Surrogate-model predictions for real and hypothetical materials (not calculations).

Q: What does ML-r²SCAN give for the La_Y + Y_La antisite pair in YLa5N6 in C2/m, #12 (charge: 0)?
A: The antisite pair formation energy (nearby sites) is -0.1 eV.